1. glassy Al0.85B0.08Si0.07O0.49N0.7: ML-r2SCAN+rVV10 (remark: a learned potential made the glass) modulus of elasticity 203 GPa
2. GaAs1−xPx (x = 0.5625)/ZnxMg1−xSe (x = 0.5) heterostructure (substrate: ZnSe(001)): ML-HSE06 + SOC (remark: this method failed a lab check) conduction band lineup (second layer measured from the first layer) -0.04 eV
3. Nb2VMn5B2 [Amm2, #38]: ML-PBEsol shear modulus G 137 GPa
4. SrCd7O8 [P3m1, #156], (01-14) face: ML-r²SCAN ionisation energy 5.14 eV
5. amorphous Si46Ta44Sc10 oxynitride with 30% N: ML-r²SCAN (remark: a learned potential made the glass) formation energy -2.34 eV per atom
6. Sr10Mg5W4MoO30 [P-1, #2], neutral magnesium vacancy (V_Mg), Mg-rich: ML-r²SCAN formation energy 8.87 eV
7. CdS1−xSex (x = 0.0625)/InxAl1−xAs (x = 0.25) heterostructure (substrate: InP(001)): ML-HSE06 + SOC (remark: this method failed a lab check) conduction band lineup (second layer measured from the first layer) 0.89 eV
8. glassy SiO2-Li2O-SrO (molar ratio 75.3:12.4:12.4): ML-r2SCAN+rVV10 (remark: a learned potential made the glass) density (d) 2.60 g/cm3